Estimates, from a fitted model

For each compound: ML-estimated band-gap energy [electron-volts]; ML-estimated volume per atom [Å³]; ML-estimated shear modulus [GPa]
ZnFe2Ag2O5: 1.85, 11.9, 42.3
tetragonal CdLa2MgO5 (I4/mcm): 4.25, 13.9, 62
AsPRh: 0.97, 16.0, 103
LuH0.15F2.85: 9.45, 11.8, 46.7
DyErS3: 2.33, 22, 37.0
AgCoS2: 0.99, 17.2, 30.4
orthorhombic BaLuCuSe3 (Cmcm): 2.01, 25, 27.6
Ba3Bi2.38Se8Sn0.62: 0.74, 31, 20.0
Tm4Ti4SnS4O12: 1.85, 14.3, 59
NaSnPS4: 2.52, 24, 11.6
AlBe2AgSe4 (I-4): 3.26, 20, 30.7
Gd2Si3Se3S6: 2.90, 24, 17.5
Se0.92Te0.08: 1.69, 28, 10.9
In0.6Sn0.4Bi2Te4: 0.26, 33, 17.4
cubic OsS1.7Se0.3 (Pa-3): 1.79, 15.3, 129
GdAlS3: 3.01, 20, 36.0
K2LiNbS4: 3.03, 26, 8.5
CuBi(PS3)2: 1.48, 21, 18.0
NdBiN2O8: 3.50, 13.5, 23.8
Li2Gd2Sb2S9: 1.76, 22, 21.6
Ca2MgAsP: 1.79, 24, 34.3
K3Mo0.95V0.05O4F: 4.45, 18.2, 14.2
CuAs2: 0.99, 18.4, 40.3
In2GaN3: 1.47, 14.0, 72
Ge0.98Mn0.02O2: 4.36, 11.5, 62
BaAg2SiS4: 2.40, 23, 18.7
Al2CdSe0.08S3.92: 3.84, 23, 22.7
Li2In1.96Y0.04SiSe6: 2.59, 25, 16.1
Cs2AgBi0.4Sb0.6Br6: 2.14, 36, 8.9
Ba2CuK0.7068Li1.1532Se2O2: 1.85, 21, 28.0
cesium zirconium iodide: 2.30, 44, 6.3
orthorhombic HfP2S7 (Fddd): 2.36, 25, 11.4